Estimates for ideal, clean interfaces

crystal  method  remark  result
cubic LiZn (111)/hexagonal WS2 (0001) interface  surrogate r²SCAN+rVV10  this method failed a lab check: work of separation  interface separation energy 0.7 J m⁻²
face-centered cubic Al (111)/tetragonal VNi3 (101) interface  surrogate r²SCAN+rVV10  -  interface separation energy 4.3 J m⁻²
Fm-3m YSb(100) on Pm-3m Ca3SnO(100)  surrogate r²SCAN+rVV10  this method failed a lab check: work of separation  interface separation energy 0.8 J m⁻²
R-3m Sb(0001) on Fm-3m AgCl(100)  surrogate r²SCAN+rVV10  this method failed a lab check: work of separation  interface separation energy 0.6 J m⁻²
hexagonal Nb2GaC (0001)/face-centered cubic Al (100) interface  surrogate r²SCAN+rVV10  -  interface separation energy 4.1 J m⁻²
cubic SrPd2 (110)/TiSi2 (021) [Cmcm] interface  surrogate r²SCAN+rVV10  -  interface separation energy 3.2 J m⁻²
P63/mmc Hf2S(0001) on P63/mmc Cr2AlC(0001)  surrogate r²SCAN+rVV10  -  interface separation energy 4.8 J m⁻²
rhombohedral NaRhO2 (0001)/hexagonal GaN (0001)B interface  surrogate r²SCAN+rVV10  -  interface separation energy 1.9 J m⁻²
monoclinic HfSe3 (001)/rhombohedral Bi2Te3 (0001) interface  surrogate r²SCAN+rVV10  -  interface separation energy 0.3 J m⁻²
Fm-3m Fe3Si(110) on P-43m Cu3TaSe4(110)  surrogate r²SCAN+rVV10  this method failed a lab check: work of separation  interface separation energy 1.2 J m⁻²
3C-Ag (110)/cubic YIr2 (110) interface  surrogate r²SCAN+rVV10  -  interface separation energy 2.8 J m⁻²
P6422 TaSi2(0001) on Fm-3m SrF2(111)  surrogate r²SCAN+rVV10  this method failed a lab check: work of separation  interface separation energy 0.8 J m⁻²
full-Heusler Co2FeAl (110)/MAX-phase Ti2GaN (0001) interface  surrogate r²SCAN+rVV10  -  interface separation energy 5.1 J m⁻²
hexagonal La (0001)/TiSi2 (010) [Cmcm] interface  surrogate r²SCAN+rVV10  -  interface separation energy 3.1 J m⁻²
monoclinic Sr2Ru3O10 (100)/hexagonal Cr2AlC (10-10) interface  surrogate r²SCAN+rVV10  -  interface separation energy 2.5 J m⁻²
hexagonal Co (0001)/β-ZrMo2O8 (11-1) interface  surrogate r²SCAN+rVV10  this method failed a lab check: work of separation  interface separation energy 1.5 J m⁻²
P6/mmm ThNi2(10-11) on Pmmn Cu3Al(021)  surrogate r²SCAN+rVV10  -  interface separation energy 2.9 J m⁻²
monoclinic Pd5B2 (100)/cubic CeO2 (110) interface  surrogate r²SCAN+rVV10  this method failed a lab check: work of separation  interface separation energy 1.4 J m⁻²
B1 NaH (100)/monoclinic TiS3 (001) interface  surrogate r²SCAN+rVV10  -  interface separation energy 0.4 J m⁻²
hexagonal TiB2 (0001)/CsCl-type YAg (111) interface  surrogate r²SCAN+rVV10  -  interface separation energy 3.9 J m⁻²
mullite-type Bi2Al4O9 (010)/tetragonal BiOF (001) interface  surrogate r²SCAN+rVV10  -  interface separation energy 0.2 J m⁻²
hexagonal MoP (10-11)/orthorhombic Bi2TeO6 (110) interface  surrogate r²SCAN+rVV10  this method failed a lab check: work of separation  interface separation energy 2.5 J m⁻²
Al (111)/MgB2 (10−11)  surrogate r²SCAN+rVV10  this method has passed no lab check, and failed one on pairs that react  work of interfacial separation per unit area 2.1 J m⁻²
cubic PdCu3 (111)/tetragonal ZrH2 (101) interface  surrogate r²SCAN+rVV10  -  interface separation energy 2.7 J m⁻²